Output of a DFT surrogate for possibly hypothetical materials (not simulated directly)

* Cr₂SmSi₂ (P4/mbm): ML-r²SCAN resistivity ρ at 300 K 74 micro-ohm cm
* Sr₁₅CoPdPb₉ (R3m): ML-GGA-PBEsol resistivity ρ at 300 K 182 micro-ohm cm
* Er2Hg3Ni (P3m1): ML-r²SCAN resistivity ρ at 300 K 58 micro-ohm cm
* Mg₂Ag₄Pd₁₅Ru (Pmm2): ML-GGA-PBEsol resistivity ρ at 300 K 20.1 micro-ohm cm
* ScCr₄Al₈ (I4/mmm): ML-GGA-PBEsol resistivity ρ at 300 K 66 micro-ohm cm
* LaMg₄Zn (P6̄2m): ML-GGA-PBEsol resistivity ρ at 300 K 48 micro-ohm cm
* Y₅IrAu₉ (Cm): ML-r²SCAN resistivity ρ at 300 K 25.1 micro-ohm cm
* ZrNbRh₂ (Cmcm): ML-r²SCAN resistivity ρ at 300 K 32.8 micro-ohm cm
* Hf₃TiN₅ (Cmc2₁): ML-r²SCAN resistivity ρ at 300 K 74 micro-ohm cm
* La₂ZrTi₂B₁₀ (P6/mmm): ML-r²SCAN resistivity ρ at 300 K 13.6 micro-ohm cm
* La₅Zn₂Sn₅ (C2/m): ML-r²SCAN resistivity ρ at 300 K 107 micro-ohm cm
* InSn12O3 (Cm): ML-PBEsol + spin-orbit coupling resistivity ρ at 300 K 66 micro-ohm cm